Estimates, from a fitted model

# ML-estimated formation enthalpy [eV/atom]; ML-estimated highest phonon frequency [cm⁻¹]; ML-estimated melting point [kelvin]; ML-estimated bulk modulus [GPa]
CsAuI4, -0.66, 192, 644, 11.3
TiZnF6, -3.26, 655, 914, 22.0
Zr3Mn, -0.12, 239, 1558, 104
BSi2, -0.03, 706, 1370, 136
I2O3 (iodine(III) oxide) (P2_12_12_1), -0.37, 723, 595, 25.5
As2F6, -2.19, 686, 299, 9.1
YbAs6, -0.38, 262, 973, 53
Ru2O3 (diruthenium trioxide) (P2_1/c), -1.00, 663, 1631, 270